Surrogate-model predictions

formula & functional & remark & work of separation W$_{sep}$ [J/m^2] \\
\hline
Pt3Sn(111) on Al-ended V2AlC(0001) (211 MAX structure) & ML-predicted r2SCAN+rVV10 & this method has passed no lab check, and failed one on pairs that react & 4.08 \\
CoAl(110) (Pm-3m)/SrZrO$_{3}$(001) (Pnma) & ML-predicted r2SCAN+rVV10 & this method failed a lab check: work of separation & 1.57 \\
I4/mmm Ba2ZnN2(001) on Fm-3m NaBr(100) & ML-predicted r2SCAN+rVV10 & - & 0.54 \\
Zr$_{3}$AlN(001) (Cmcm)/SrO(100) (Fm-3m) & ML-predicted r2SCAN+rVV10 & this method failed a lab check: work of separation & 0.97 \\
ZrW$_{2}$(110) (Fd-3m)/Ca$_{2}$Nb$_{2}$O$_{7}$(110) (Fd-3m) & ML-predicted r2SCAN+rVV10 & this method failed a lab check: work of separation & 1.99 \\
ZrTe$_{3}$(001) (P2$_{1}$/m)/TiAl$_{3}$(112) (I4/mmm) & ML-predicted r2SCAN+rVV10 & - & 0.88 \\
CuI(111)A (F-43m)/CdSe(10-10) (P6$_{3}$mc) & ML-predicted r2SCAN+rVV10 & - & 0.48 \\
Cu$_{3}$Al(021) (Pmmn)/Ru$_{2}$Si(001) (Pnma) & ML-predicted r2SCAN+rVV10 & - & 4.02 \\